LaIrCuGe5 [Imm2] by ML-r2SCAN => −Re(ε)/Im(ε) at a wavelength of 633 nm 0.1
Au3Ti2Al18 [P63/mmc] by ML-r2SCAN => −Re(ε)/Im(ε) at a wavelength of 633 nm 0.3
CaRhAg4 [F-43m] by ML-r2SCAN => −Re(ε)/Im(ε) at a wavelength of 633 nm 0.6
Ga6Zn5Bi [Cmmm] by ML-r2SCAN => −Re(ε)/Im(ε) at a wavelength of 633 nm 1.5
La8In2Zr [Imm2] by ML-r2SCAN => −Re(ε)/Im(ε) at a wavelength of 633 nm 0.4
NbFeNiAs [P21] by ML-r2SCAN+rVV10 => −Re(ε)/Im(ε) at a wavelength of 633 nm 0.0
Au5Si [Cmcm] by ML-r2SCAN => −Re(ε)/Im(ε) at a wavelength of 633 nm 0.7
TaNb4Al [P-3m1] by ML-r2SCAN => −Re(ε)/Im(ε) at a wavelength of 633 nm 0.4
SrLa2Rh [R3m] by ML-r2SCAN => −Re(ε)/Im(ε) at a wavelength of 633 nm 0.3
Mg4AlAu5 [P4/mmm] by ML-r2SCAN => −Re(ε)/Im(ε) at a wavelength of 633 nm 1.8
Sn3S [Cmcm] by ML-r2SCAN => −Re(ε)/Im(ε) at a wavelength of 633 nm 0.2
Y2PtPd3Al4 [P-4m2] by ML-r2SCAN => −Re(ε)/Im(ε) at a wavelength of 633 nm 1.1
Zr2TaCu3Pd18 [Cmcm] by ML-r2SCAN => −Re(ε)/Im(ε) at a wavelength of 633 nm 0.1
MgNi2Ga2 [C2/c] by ML-r2SCAN => −Re(ε)/Im(ε) at a wavelength of 633 nm 0.3
Y2Cu2Zn [Immm] by ML-r2SCAN => −Re(ε)/Im(ε) at a wavelength of 633 nm 1.0
Mg5IrNi4 [Amm2] by ML-r2SCAN => −Re(ε)/Im(ε) at a wavelength of 633 nm 0.5